* CdTe(110) covered by ZrTe₅(010): ML-r2SCAN+rVV10 (remark: this method failed a lab check) work of separation (WoS) 0.18 J/m²
* WSe₂(0001) covered by WB₂(0001): ML-r2SCAN+rVV10 (remark: this method failed a lab check) work of separation (WoS) 1.50 J/m²
* K₂PdCl₆(100) covered by IrO₂(101): ML-r2SCAN+rVV10 (remark: this method failed a lab check) work of separation (WoS) 0.46 J/m²
* Cu₂SnS₃(010) covered by Ca₃BiN(110): ML-r2SCAN+rVV10 (remark: this method failed a lab check) work of separation (WoS) 1.29 J/m²
* LaCuO₂(01-12) covered by ZrSiSe(001): ML-r2SCAN+rVV10 (remark: this method failed a lab check) work of separation (WoS) 0.50 J/m²
* P63/mmc NbSe2(0001) on P3121 Te(10-10): ML-r2SCAN+rVV10 (remark: this method failed a lab check) work of separation (WoS) 0.30 J/m²
* LaVO₄(001) covered by Ba₂PbO₄(110): ML-r2SCAN+rVV10 (remark: this method failed a lab check) work of separation (WoS) 1.15 J/m²
* CuAu₃(111) covered by ScPt₃(110): ML-r2SCAN+rVV10 (remark: this method failed a lab check) work of separation (WoS) 3.23 J/m²
* I4mm Pb2ZrTiO6(100) [perovskite (110)] on F-43m SiC(110): ML-r2SCAN+rVV10 (remark: this method failed a lab check) work of separation (WoS) 3.21 J/m²
* ZrMo₂O₈(001) covered by perovskite CaSnO₃(010): ML-r2SCAN+rVV10 (remark: this method failed a lab check) work of separation (WoS) 1.51 J/m²
* WC(11-20) covered by CoGe(100): ML-r2SCAN+rVV10 (remark: this method failed a lab check) work of separation (WoS) 4.05 J/m²
* K₂SnCl₆(111) covered by Pt₃Si(110): ML-r2SCAN+rVV10 (remark: this method failed a lab check) work of separation (WoS) 0.52 J/m²
* MgSiAs₂(001) covered by Mg₂SiO₄(101): ML-r2SCAN+rVV10 (remark: this method failed a lab check) work of separation (WoS) 1.43 J/m²
* Ag₂O₃(010) covered by Cu₂O(111): ML-r2SCAN+rVV10 (remark: this method failed a lab check) work of separation (WoS) 3.00 J/m²
* Ru₇B₃(0001) covered by InSe(0001) (P6₃/mmc): ML-r2SCAN+rVV10 (remark: this method failed a lab check) work of separation (WoS) 1.72 J/m²
* Pm-3m HoMg(110) on P6/mmm YSi2(10-10): ML-r2SCAN+rVV10 (remark: this method failed a lab check) work of separation (WoS) 2.55 J/m²
* P-1 HfZrO4(001) [baddeleyite (001)] on Pmn21 Cu2CdGeS4(010): ML-r2SCAN+rVV10 (remark: this method failed a lab check) work of separation (WoS) 0.76 J/m²
* LuS(100) covered by Ti₉Se₂(010): ML-r2SCAN+rVV10 (remark: this method failed a lab check) work of separation (WoS) 1.53 J/m²
* Te(10-10) covered by CsAuCl₃(112): ML-r2SCAN+rVV10 (remark: this method failed a lab check) work of separation (WoS) 0.25 J/m²
* Ta₂Se(001) covered by HoS(100): ML-r2SCAN+rVV10 (remark: this method failed a lab check) work of separation (WoS) 0.84 J/m²
* ZrSi₂(021) covered by CaSnF₆(11-20), fit 2: ML-r2SCAN+rVV10 (remark: this method failed a lab check) work of separation (WoS) 0.88 J/m²
* hexagonal CuI(11-20) covered by Os(0001): ML-r2SCAN+rVV10 (remark: this method failed a lab check) work of separation (WoS) 1.58 J/m²
* LiGa(111) covered by NiTe₂(0001): ML-r2SCAN+rVV10 (remark: this method failed a lab check) work of separation (WoS) 0.90 J/m²
* P-3m1 TiTe2(0001) on Pn-3m Cu2O(110): ML-r2SCAN+rVV10 (remark: this method failed a lab check) work of separation (WoS) 0.85 J/m²